Neural-network predictions:

Ta2C (Cccm), (001) surface | ML-r²SCAN | E_surf 3.2 J m-2
Co₂O (C2/m, #12), (001) facet | ML-RPBE | RPBE adsorption energy of O 1.4 eV